ML estimates (not simulated directly).

Within ML-r²SCAN, aluminium monosulfide (AlS) (No. 166) is found to have a r2SCAN gap without SOC of 1.69 eV.

Within ML-r²SCAN, CaGa12Cu2Ir3 (No. 191) is found to have a transverse elastic wave velocity vt of 2.37 km s⁻¹.

Ba3(UO2)2(P2O7)(PO4)2 (No. 15) was studied in ML-r²SCAN+SOC, where its spin splitting of the conduction band equals 0.0 meV.

Ca2La5ZnPt6 (P-3m1) was studied in ML-r²SCAN, where its N(EF) equals 0.545 per eV per atom.